Machine-learning estimates, not calculations

We ran ML-HSE06 on Si-site In with an adjacent Si vacancy, q = -2 in 4H-SiC and found that its kinetic barrier to long-range diffusion is 3.82 eV.
When Pd on Si's site next to Sb on Si's site in diamond cubic Si in Fd-3m is calculated with ML-HSE06, the binding energy of the neutral pair is 0.85 eV.
We ran ML-predicted HSE06 on a single O interstitial and substitutional K on the Al site on neighbouring sites in wurtzite AlN (remark: shallow levels aren't counted) and found that its 0/-1 ionization level above the VBM is 1.81 eV.
We ran ML-estimated HSE06 on the H_i defect in the first coordination shell of the Ge-on-In substitution in zinc-blende InP and found that its binding energy (positive if they attract) (Fermi level at the conduction band's bottom) is 0.96 eV.